Neural-network predictions (not calculations).

compound, space group, system, functional, remark, result
(100) Ag5InSn surface, No. 15, -, ML-r²SCAN, -, work function Φ 4.30 eV
In0.625Al0.375As0.875Sb0.125/AlAs on AlAs0.25Sb0.75(001), -, -, ML-HSE06+SOC, this method failed a lab check, conduction band offset ΔEc (positive if lower in In0.625Al0.375As0.875Sb0.125) 0.33 eV
C15H18O5S2, No. 9, substitutional Tm impurity at the S site, ML-HSE06, further charges may be stable; 4f levels left out, (+1/0) defect level above the top of the valence band 1.23 eV
BaIO7Re, No. 190, -, ML-r2SCAN+rVV10, -, formation energy per atom -1.70 eV atom⁻¹
As2SeSrY, No. 119, -, ML-r²SCAN, -, bulk elastic modulus 54 GPa
HfO2–Mg3Hf interface, -, -, ML-r²SCAN, a learned potential made the glass, work of separation W_sep without relaxation 1.98 J/m²
(0001) Ca2O5Sr3 surface, No. 164, -, ML-r²SCAN, -, ionization potential (IP) 4.05 eV
Al4Co2FeV, No. 166, -, ML-r²SCAN, -, bulk elastic modulus 145 GPa